Estimated by a model fitted to DFT

* ZrPtGe(001) [Pnma] deposited on Pr₂O₂Te(101) [I4/mmm]: ML-r2SCAN+rVV10 (remark: this method failed a lab check: work of separation) interfacial work of separation 1.35 J m-2
* Ba₂CaWO₆(101) [I4/m] deposited on CaI₂(0001) [P3̄m1]: ML-r2SCAN+rVV10 interfacial work of separation 0.3 J m-2
* CoAsS(010) [Pca2₁] deposited on Bi₂GeO₅(100) [Cmc2₁]: ML-r2SCAN+rVV10 interfacial work of separation 1.47 J m-2
* Si(100) [Fd3̄m] deposited on BeSe(100) [F4̄3m]: ML-r2SCAN+rVV10 interfacial work of separation 1.08 J m-2
* NiSi(001) [Pnma] deposited on YbHg(110) [Pm3̄m]: ML-r2SCAN+rVV10 interfacial work of separation 2.45 J m-2
* ZrGe₂(001) [Cmcm] deposited on Sc₂S₃(001) [Fddd]: ML-r2SCAN+rVV10 (remark: this method failed a lab check: work of separation) interfacial work of separation 0.85 J m-2
* P-62m NaO(10-10) on P-6m2 InSe(0001): ML-r2SCAN+rVV10 interfacial work of separation 0.43 J m-2
* SrMg₂As₂(0001) [P3̄m1] deposited on BaF₂(111) [Fm3̄m]: ML-r2SCAN+rVV10 interfacial work of separation 1.21 J m-2